Estimates, from a fitted model

compound | ML-estimated electron effective mass [m₀]
AuAgS2 (P2_1/c, No. 14) is 0.37
Zn1.93Cd1.07P2 is 0.16
Ba2EuTaO6 is 6.0
SiHg2S4 is 0.25
Tb3CsSe5 is 0.61
Sr6Se5O is 0.41
Ge0.99Ti0.01Se is 0.27
ordered Al0.25In0.75As (F-43m, No. 216) is 0.050
Ba3S2Se (P-3m1, No. 164) is 0.48
KAs15 is 0.42
Sr3N2 is 0.26
Li9CaZn2P5 is 0.46
Zn3PbWO7 is 1.5
BiSeCl is 0.38
SrK2Fe4P4O18 is 16
NdZn3GaO6 is 0.32
InSeBr is 0.31
CsSe is 0.8
Ba2V2Li4O9 is 6.5